A fitted model's guesses for materials that may not exist (not simulated directly)

Formula  Space group  Theory  Drude plasma frequency [eV]
BaAgSn  P21/c  ML-DFT-r2SCAN  1.4